Learned estimates of DFT results (not simulated directly)

Within ML-r2SCAN+rVV10 with HSE06 band edges, monolayer SnSe on PtTe2 (remark: this method failed a lab check) is found to have an n-type barrier height of 0.93 eV. Within ML-r2SCAN on a learned potential's paths, Ca vacancy migration in Ca₅Y₂Ni₁₀Sn₂ in Pmc2₁ (path: the easiest) is found to have a diffusion barrier of 0.56 eV. Within an ML model of a dielectric-dependent hybrid + SOC, the La₀.₅Bi₀.₅Al₀.₂₅Sc₀.₇₅O₃/BiAlO₃ heterojunction, (001) orientation, at the in-plane lattice constant of YInO₃ (remark: this method failed a lab check) is found to have a band offset CBM(BiAlO₃) − CBM(La₀.₅Bi₀.₅Al₀.₂₅Sc₀.₇₅O₃) of -1.04 eV. Within ML-r2SCAN+rVV10, LiZnAs (lithium zinc arsenide) in F4̄3m is found to have a shear modulus μ of 48.1 GPa. Within ML-r2SCAN, Ce₂Eu₃Si₅Ni₃C₆ in R3̄m is found to have a B0 of 114 GPa. cubic TaC(100) on monoclinic MgGeO₃(110) was studied in ML-r2SCAN+rVV10 with HSE06 band edges (remark: this method failed a lab check), where its n-type barrier height equals 0.24 eV. CaPd₂CuSb in P4/nmm was studied in ML-r2SCAN, where its shear modulus μ equals 19.3 GPa. P-6m2 TaN(11-20) on P63/mmc WSe2(0001), fit 2 was studied in ML-r2SCAN+rVV10 (remark: this method failed a lab check), where its W_sep equals 0.99 J/m2. Within ML-r2SCAN, Ba₂TiO₄ (barium orthotitanate) in P4/nmm is found to have a heat of formation of -3.30 eV per atom. TmMn₁₂ in I4/mmm was studied in ML-r2SCAN, where its plasma energy equals 1.47 eV. NaMg₅CdInO₈ in P1 was studied in ML-r2SCAN, where its B0 equals 149 GPa. BaSi₂Se₅ in Fd3̄m was studied in ML-HSE06, where its clamped-ion dielectric permittivity ε(∞) equals 5.05.